Estimates from a network trained on simulations for known or invented materials (not simulated directly):

1. RbTaOAt₂Cl₂ [C2]: ML-r²SCAN+rVV10 m_e* 1.65 mₑ
2. Al9VInCuO20 [P-1]: ML-r2SCAN m_e* 8.7 mₑ
3. ZnSiNP [I2₁2₁2₁]: ML-r2SCAN m_e* 0.41 mₑ
4. CsTaWO₆ [Imma]: ML-r2SCAN m_e* 1.21 mₑ
5. Y₃B₃S₁₀ [P1̄]: ML-r2SCAN m_e* 1.67 mₑ
6. KRb₁₅HgI₉Cl₉ [R3̄c]: ML-r²SCAN+rVV10 m_e* 0.94 mₑ
7. Cs₂TaF₇ [P1]: ML-r2SCAN m_e* 26.7 mₑ
8. Ag₂CO₃ [C2/c]: ML-r²SCAN+rVV10 m_e* 0.65 mₑ
9. Sr₃MgP₂H₆ [C2/m]: ML-r²SCAN+rVV10 m_e* 0.52 mₑ
10. C₃H₅N₁₃O₂ [C2/c]: ML-r²SCAN+rVV10 m_e* 11.6 mₑ
11. MgGeN₂ [Pmc2₁]: ML-HSE06 with spin-orbit coupling where it matters m_e* 0.258 mₑ
12. Ba₃OsO₇ [P4/mbm]: ML-r2SCAN m_e* 1.46 mₑ
13. CsRbHg2As6S12 [P-1]: ML-r2SCAN m_e* 0.97 mₑ
14. CuSnOS [P1̄]: ML-r2SCAN m_e* 0.79 mₑ
15. Cs₂NaBr₂F₂ [Cmce]: ML-r²SCAN+rVV10 m_e* 6.0 mₑ
16. Rb₂NaVCl₆ [Cc]: ML-r²SCAN+U+rVV10 m_e* 15.0 mₑ
17. C₄H₁₀Pb [P2₁/c]: ML-r²SCAN+rVV10 m_e* 0.71 mₑ
18. Sr₅Ca₂Zn₅Te₁₂ [Pmn2₁]: ML-r²SCAN+rVV10 m_e* 0.34 mₑ
19. Ca₂SnO₄ [Fd3̄m]: ML-r²SCAN+rVV10 m_e* 0.38 mₑ
20. C2Na6O6Sr [P212121]: ML-r²SCAN+rVV10 m_e* 0.89 mₑ
21. Ca₆Al₄As₇P [I4₁/a]: ML-r²SCAN+rVV10 m_e* 0.73 mₑ
22. Tl₂NbBr₂Cl₄ [C2/m]: ML-r²SCAN+rVV10 m_e* 2.51 mₑ
23. Y₂Cu₂O₅ [Pna2₁]: ML-r2SCAN m_e* 12.0 mₑ
24. C₁₀H₄Ra₂O₉ [C2/c]: ML-r²SCAN+rVV10 m_e* 5.0 mₑ